Machine-learning estimates, not calculations

Task: estimate the surrogate r2SCAN+rVV10 result for CuZn(110) on a SiO₂(100) (rutile type) substrate (remark: this method failed a lab check: a work of adhesion's change between two substrates).
Answer: separation work 0.3 J/m2

Q: What does surrogate r2SCAN+rVV10 give for an Ir₂Si(010) [Pnma]/Sr₂SnS₄(100) [Ama2] junction (remark: this method failed a lab check: work of separation)?
A: The ideal work of separation (W_sep) is 0.9 J/m2.

Q: What does surrogate r2SCAN+rVV10 give for a ZrIr₃(111) [Pm-3m]/AgI(100) [F-43m] junction (remark: this method failed a lab check: work of separation)?
A: The ideal work of separation (W_sep) is 1.4 J/m2.

Q: What does surrogate r2SCAN+rVV10 give for P6/mmm LaCu2(0001) on Fm-3m NdTe(100)?
A: The ideal work of separation (W_sep) is 1.6 J/m2.

Q: What does surrogate r2SCAN+rVV10 give for P4/nmm HfSiS(001) on Pnma ScAlO3(100) (remark: this method failed a lab check: work of separation)?
A: The ideal work of separation (W_sep) is 0.4 J/m2.

Q: What does surrogate r2SCAN+rVV10 give for a GdSb(100) [Fm-3m]/Fe₃Al(110) [Fm-3m] junction?
A: The ideal work of separation (W_sep) is 2.2 J/m2.

Q: What does surrogate r2SCAN+rVV10 give for a GaSb(110) [F-43m]/CaB₂O₄(001) [Pbcn] junction?
A: The ideal work of separation (W_sep) is 0.3 J/m2.

Q: What does surrogate r2SCAN+rVV10 give for Fm-3m Yb(111) on P-3m1 CaZn2As2(10-11) (remark: this method failed a lab check: work of separation)?
A: The ideal work of separation (W_sep) is 1.2 J/m2.